Estimates for ideal, clean interfaces

formula & theory & remark & work of separation [J/m²] \\
\hline
bcc Ta(100) deposited on cubic CsCl(110) & estimated r2SCAN+rVV10 & this method failed a lab check: work of separation & 0.5 \\
α-Pt$_{2}$Si(100) deposited on orthorhombic Fe$_{3}$Al$_{2}$Si$_{4}$(010) & estimated r2SCAN+rVV10 & - & 3.4 \\
orthorhombic TiSi(001) deposited on hexagonal ZnS(0001)A & estimated r2SCAN+rVV10 & this method failed a lab check: work of separation & 1.5 \\
half-Heusler YNiSb(110) deposited on tetragonal MgF$_{2}$(110) & estimated r2SCAN+rVV10 & - & 1.2 \\
trigonal Sb$_{2}$Te(0001) deposited on tetragonal Y$_{2}$BiO$_{2}$(103) & estimated r2SCAN+rVV10 & - & 0.6 \\
tetragonal Nb$_{3}$B$_{2}$(110) deposited on orthorhombic LaGaO$_{3}$(001) & estimated r2SCAN+rVV10 & this method failed a lab check: work of separation & 2.8 \\
P6/mmm YCu5(0001) on P3121 AlPO4(0001) & estimated r2SCAN+rVV10 & this method failed a lab check: work of separation & 2 \\
P4/mmm CoPt(101) on Fm-3m YN(100) & estimated r2SCAN+rVV10 & this method failed a lab check: work of separation & 1.6 \\
cubic LaRu$_{2}$(100) deposited on tetragonal NbP(001) & estimated r2SCAN+rVV10 & - & 4 \\
P63/mmc Zn(0001) on Fm-3m Tl2PtCl6(111) & estimated r2SCAN+rVV10 & this method failed a lab check: work of separation & 0.6 \\
Fd-3m Ti2C(100) on P63/mmc Tl(0001) & estimated r2SCAN+rVV10 & - & 1.6 \\
interface between Mo(110) and Bi$_{2}$O$_{3}$(010) & estimated r2SCAN+rVV10 & this method failed a lab check: a work of adhesion's change between two substrates & 1.5 \\
hexagonal V$_{2}$AlC(0001) deposited on hexagonal Mn$_{5}$Ge$_{3}$(10$\bar{1}$0) & estimated r2SCAN+rVV10 & - & 4.1 \\
413 MAX phase AlTi$_{4}$N$_{3}$(0001) deposited on tetragonal PdHg(110) & estimated r2SCAN+rVV10 & - & 3.6 \\
P4/mmm FePt(001) on Fd-3m LaPt2(111) & estimated r2SCAN+rVV10 & - & 3.5 \\
cubic FeRh(100) deposited on rhombohedral KDyS$_{2}$(10$\bar{1}$4) & estimated r2SCAN+rVV10 & this method failed a lab check: work of separation & 1.8 \\